Output of a DFT surrogate for real and hypothetical materials (not first-principles results):

- CuCd$_{15}$O$_{16}$ (space group Cmmm): ML-r²SCAN, quasi-harmonic to first order mean linear thermal expansion at 300 K by r2SCAN 11.7 10⁻⁶/K
- NaCu$_3$Zr$_2$O$_6$ (space group P6$_3$/mcm): ML-r²SCAN, quasi-harmonic to first order mean linear thermal expansion at 300 K by r2SCAN 4.2 10⁻⁶/K
- Sr$_2$MoO$_5$ (space group Pna2$_1$): ML-r2SCAN mean linear thermal expansion at 300 K 13.1 ppm/K
- Zr2CdRu (space group Cmcm): ML-r²SCAN, quasi-harmonic to first order mean linear thermal expansion at 300 K by r2SCAN 9.2 10⁻⁶/K
- sodium triniobate (NaNb$_3$O$_8$) (space group P2$_1$/c): ML-r²SCAN, quasi-harmonic to first order mean linear thermal expansion at 300 K by r2SCAN 7.7 10⁻⁶/K
- GaSb3S6 (space group R-3m): ML-r²SCAN+rVV10 mean linear thermal expansion at 300 K 16.4 ppm/K
- Cr$_3$Ge (space group Pm$\bar{3}$m): ML-r2SCAN mean linear thermal expansion at 300 K 16.1 ppm/K
- Co$_{26}$NiMoO$_{36}$ (space group P2/c): ML-r²SCAN, quasi-harmonic to first order mean linear thermal expansion at 300 K by r2SCAN 6.3 10⁻⁶/K
- Ca$_3$Au$_{14}$Bi (space group P3m1): ML-r²SCAN, quasi-harmonic to first order mean linear thermal expansion at 300 K by r2SCAN 17.7 10⁻⁶/K
- HfMgCuO$_4$ (space group C2/c): ML-r²SCAN, quasi-harmonic to first order mean linear thermal expansion at 300 K by r2SCAN 6.7 10⁻⁶/K
- Ga$_5$Sb$_{16}$P$_3$W$_{14}$Se$_{31}$ (space group P$\bar{4}$2$_1$m): ML-r²SCAN+rVV10, quasi-harmonic to first order mean linear thermal expansion at 300 K by r2SCAN 6.8 10⁻⁶/K
- La$_2$Pd$_4$AgAs$_3$ (space group P$\bar{4}$m2): ML-r2SCAN mean linear thermal expansion at 300 K 14.3 ppm/K
- K$_2$Mo$_6$N$_9$ (space group P$\bar{6}$2m): ML-r2SCAN mean linear thermal expansion at 300 K 7.3 ppm/K
- CsBe$_2$C$_{12}$ (space group P6/m): ML-r²SCAN, quasi-harmonic to first order mean linear thermal expansion at 300 K by r2SCAN 9.9 10⁻⁶/K
- YCuAl4Ge2 (space group R-3m): ML-r2SCAN mean linear thermal expansion at 300 K 11.0 ppm/K
- Cu$_3$Mg (space group P6$_3$/mmc): ML-r²SCAN, quasi-harmonic to first order mean linear thermal expansion at 300 K by r2SCAN 17.4 10⁻⁶/K
- BeMo$_2$IrRuO$_9$ (space group Pnma): ML-r2SCAN mean linear thermal expansion at 300 K 4.3 ppm/K
- C3H3CsN2O3S (space group P21/c): ML-r2SCAN mean linear thermal expansion at 300 K 24.0 ppm/K
- Co$_2$AlIn (space group Fm$\bar{3}$m): ML-r2SCAN mean linear thermal expansion at 300 K 13.2 ppm/K
- SrCu$_6$As$_4$ (space group I4/mmm): ML-r2SCAN mean linear thermal expansion at 300 K 19.4 ppm/K
- Cs3Ti2S2Br7 (space group Cmcm): ML-r²SCAN, quasi-harmonic to first order mean linear thermal expansion at 300 K by r2SCAN 32.3 10⁻⁶/K
- Rb3HfZrHg12Rh2 (space group P31m): ML-r²SCAN, quasi-harmonic to first order mean linear thermal expansion at 300 K by r2SCAN 22.0 10⁻⁶/K
- ZnInTe$_2$ (space group I$\bar{4}$2d): ML-r²SCAN+rVV10 mean linear thermal expansion at 300 K 9.7 ppm/K
- Zr$_4$Fe$_7$Si (space group P$\bar{3}$m1): ML-r²SCAN, quasi-harmonic to first order mean linear thermal expansion at 300 K by r2SCAN 8.4 10⁻⁶/K